ML estimates for real and hypothetical materials (not calculations):

formula & symmetry & case & functional & diffusion energy barrier [eV] \\
\hline
Co8Si & #139 & Si vacancy migration, path: the easiest & ML-r2SCAN on a learned potential's paths & 1.70 \\
Ta2O5 & C2/c & O migration by the vacancy mechanism, charge: -2, path: the easiest & ML-r2SCAN on a learned potential's paths & 1.32 \\
LiAmO2 & #62 & Li vacancy migration, path: the easiest & ML-r2SCAN on a learned potential's paths & 0.65 \\
Zn5Ir & #65 & Zn vacancy migration, path: the easiest & ML-r2SCAN on a learned potential's paths & 0.43 \\
Mn6CoRh & #123 & migration of the Rh interstitial, path: the easiest & ML-r2SCAN on a learned potential's paths & 0.64 \\
GeMoO3 & #12 & Ge vacancy migration, ion charge: 2, path: the easiest & ML-r2SCAN+U on a learned potential's paths & 1.15 \\
ordered Zn0.5Mg0.5Te & #122 & Zn vacancy migration, ion charge: 2, path: the easiest & ML-HSE06 on a learned potential's paths & 1.01 \\
CuGeAsS & Pmn21 & S migration by the vacancy mechanism, charge: -2, path: the easiest & ML-r2SCAN+rVV10 on a learned potential's paths & 1.06 \\
Ra2ThO4 & #55 & Ra vacancy migration, ion charge: 1, path: the easiest & ML-r2SCAN on a learned potential's paths & 0.84 \\
Y2W2O9 & P-1 & Y migration by the vacancy mechanism, charge: 3, path: the easiest & ML-HSE06 on a learned potential's paths & 2.67 \\
C4H3KN2O4 & #15 & O vacancy migration, ion charge: -2, path: the easiest & ML-r2SCAN on a learned potential's paths & 0.78 \\
ordered Zn0.75Cd0.25S & #215 & Zn vacancy migration, ion charge: 2, path: the easiest & ML-HSE06 on a learned potential's paths & 1.25 \\
Mn3Ga2Fe4O15 & #63 & Mn vacancy migration, ion charge: 2, path: the easiest & ML-HSE06 on a learned potential's paths & 2.11 \\
AgTiN2 & P4/mmm & N migration by the vacancy mechanism, path: the easiest & ML-r2SCAN on a learned potential's paths & 0.93 \\
Ac3LuO6 & Ia-3 & O migration by the vacancy mechanism, charge: -2, path: the easiest & ML-r2SCAN on a learned potential's paths & 0.78 \\
NpFeNi3Se7 & #215 & Se vacancy migration, path: the easiest & ML-r2SCAN on a learned potential's paths & 1.12 \\
manganese pyrovanadate & #12 & Mn vacancy migration, ion charge: 2, path: the easiest & ML-HSE06 on a learned potential's paths & 0.87 \\
GeTl2Te4 & R-3m & Ge migration by the vacancy mechanism, charge: 2, path: the easiest & ML-HSE06 on a learned potential's paths & 1.32 \\
ordered AlSb0.25As0.75 & #215 & migration of the Al interstitial, ion charge: 3, path: the easiest & ML-HSE06 on a learned potential's paths & 0.87 \\
CdBe3O4 & #160 & migration of the Cd interstitial, ion charge: 2, path: the easiest & ML-HSE06 on a learned potential's paths & 0.37 \\
ordered Mg0.5Zn0.5F2 & #65 & Zn vacancy migration, ion charge: 2, path: the easiest & ML-HSE06 on a learned potential's paths & 0.84 \\
Na3Mn2AsS6 & #36 & migration of the Na interstitial, ion charge: 1, path: the easiest & ML-r2SCAN on a learned potential's paths & 0.25 \\
Y3GaC & Pm-3m & Y migration by the interstitial mechanism, path: the easiest & ML-r2SCAN on a learned potential's paths & 0.76 \\
V4Fe7Ge4Ru & #139 & vanadium vacancy migration, path: the easiest & ML-r2SCAN on a learned potential's paths & 1.89 \\
MgGa2GeN4 & I-42m & Mg migration by the vacancy mechanism, charge: 2, path: the easiest & ML-HSE06 on a learned potential's paths & 2.84 \\
LaGdAu2O6 & #12 & Au vacancy migration, ion charge: 3, path: the easiest & ML-HSE06 on a learned potential's paths & 1.83 \\
CoInGa2 & Cmcm & Co migration by the vacancy mechanism, path: the easiest & ML-r2SCAN on a learned potential's paths & 1.70 \\
antimony telluride & #166 & migration of the Te interstitial, path: the easiest & ML-HSE06 on a learned potential's paths & 0.29 \\
Sr3GeO & #62 & Sr vacancy migration, ion charge: 2, path: the easiest & ML-HSE06 on a learned potential's paths & 0.50 \\
K3TaS4 & #217 & K vacancy migration, ion charge: 1, path: the easiest & ML-r2SCAN+rVV10 on a learned potential's paths & 0.37 \\
calcium oxide & #225 & Ca vacancy migration, ion charge: 2, path: the easiest & ML-r2SCAN on a learned potential's paths & 2.05 \\
BaBiSbSe4 & #12 & Ba vacancy migration, ion charge: 2, path: the easiest & ML-HSE06 on a learned potential's paths & 1.05 \\